| Crystal | Symmetry | System | Functional | Remark | Result |
|---|---|---|---|---|---|
| Sc₂Al₄C₅ | #166 | - | ML-PBEsol | - | shear modulus 112 GPa |
| ScSiNiPt | P63/mmc | - | ML-r²SCAN | - | energy of formation -0.99 eV per atom |
| Sr₄Na₂O₅ | #12 | (101̄) surface | ML-r²SCAN | - | ionization potential 3.62 eV |
| Zn2Ga2O5 | P63/mmc | interstitial H | an ML model of the study of a defect (r²SCAN, against HSE06's band edges) | further charges may be stable | defect's formation energy in mid-gap, under the growth that favours it 0.02 eV |
| Na₃La₂NdTi₃O₁₂ | #129 | - | ML-r²SCAN | - | static permittivity 47.5 |
| Li₄Be₃V₃S₁₂F | #218 | - | ML-r²SCAN+U | - | static permittivity 6.6 |
| Zr3Sc4Fe6P3C6 | P-3m1 | - | ML-r²SCAN, quasi-harmonic to first order | - | mean linear thermal expansion at 300 K by r2SCAN 7.6 10⁻⁶/K |
| glassy nitrogen-tellurium (49 at.% N and 51 at.% Te, mass density 2.795 g cm⁻³) | - | - | ML-r²SCAN+rVV10 | a learned potential made the glass | Young's modulus 71 GPa |
| glassy Al₃₄.₇B₁₁.₆O₂₂N₃₁.₇ | - | - | ML-r²SCAN with HSE06's shift | a learned potential made the glass; this method failed a lab check | estimated Tauc gap 4.50 eV |
| Im3̄m Na(111)/Fm3̄m Co₂FeGa(100) | - | - | ML-r²SCAN+rVV10 | this method failed a lab check | work of separation 1.28 J/m² |
| amorphous Sn78Si12In10 oxide | - | - | ML-r²SCAN | a learned potential made the glass | static dielectric constant 13.6 |
| TlPb₂Br₅ (thallium dilead pentabromide) | #140 | (101) surface, from the bulk band edges | ML-r²SCAN+rVV10 | - | ionization potential 6.71 eV |
| AlFeGeSe2S2 | P-1 | at 300 K | ML-r²SCAN | - | isotopically pure lattice thermal conductivity 4.5 W/(m K) |
| PdGeS₃ | #12 | Al_Ge defect | ML-HSE06 | further charges may be stable | transition level above valence band (0/-1) 0.31 eV |
| a-SiO₂/a-HfO₂ (oxide layer: 75% Dy + 25% Ce) | - | - | ML-r²SCAN | a learned potential made the glass; this method failed a lab check; the HfO2 is largely crystalline | threshold shift -0.437 V |
| Sr₁₁InP₉ | #45 | - | ML-r²SCAN+rVV10 | - | mean electron mass 1.75 electron masses |